# Surrogate-model predictions for materials that may not exist (not first-principles results)

[ML-r2SCAN+rVV10] cubic LaSb(100) deposited on cubic CuBr(100) (remark: this method failed a lab check): work of interfacial separation = 0.91 J/m2
[ML-DFT (r2SCAN)] Sc3PdMg [C2]: Drude plasma energy ħΩ_p = 1.78 eV
[ML-r2SCAN+rVV10] monoclinic Ni3Sn4(100) deposited on cubic Ge(110) (remark: this method failed a lab check): work of interfacial separation = 2.28 J/m2
[ML-r2SCAN+rVV10] (XeBr2)(P2O4) [P-1], (011) facet: ionisation energy = 7.36 eV
[ML-DFT (r2SCAN)] (101) VZnGa surface [P4/nmm]: surface formation energy = 1.52 J/m2
[ML-DFT (r2SCAN)] YZnSn [P63/mmc], (10-13) surface: surface formation energy = 1.18 J/m2
[ML-r2SCAN+rVV10] a-Ge40Se27Sb19In14 (remark: a learned potential made the glass): Young's modulus = 43.4 GPa
[ML-BEEF-vdW, on RPBE's structures] (100) Fe2Ga5 surface [P4/mbm]: adsorption energy ΔE_O calculated with the BEEF-vdW functional = -0.36 eV
[ML-DFT (r2SCAN)] a-Nb2O5–HfO2–Al2O3–SiO2 (23.9 mol% Nb2O5, 46.4 mol% HfO2, 21 mol% Al2O3, 8.7 mol% SiO2) (remark: a learned potential made the glass): low-frequency dielectric constant = 15.4
[ML-DFT (r2SCAN)] (102) LaPd2GaGe surface [P4/nmm]: surface formation energy = 1.17 J/m2
[an ML model of a dielectric-dependent hybrid+SOC] AgSbO3/Ag0.5K0.5TaO3 heterojunction, (001) orientation, at the in-plane lattice constant of BiScO3 (remark: this method failed a lab check): CBO (K0.5Ag0.5TaO3 relative to AgSbO3) = 2.05 eV
[ML-r2SCAN+rVV10] ML GaTe/Ta(110) interface: rigid work of separation = 1.58 J/m2